Learned estimates of DFT results for possibly hypothetical materials (not calculations):

ML-r2SCAN meta-GGA predicts that cubic intermetallic YIr2Al [Fm-3m] has a bulk elastic modulus of 182 GPa.
ML-r2SCAN meta-GGA gives orthorhombic intermetallic Cu6GaAl12 [Pmm2] a bulk elastic modulus of 109 GPa.
ML-r²SCAN+D4 gives tetragonal intermetallic ScTaCo2 [P4/mmm] a bulk elastic modulus of 149 GPa.
ML-r²SCAN+rVV10 gives triclinic B1 Mg2 N1 O6 [P1] a bulk elastic modulus of 70 GPa.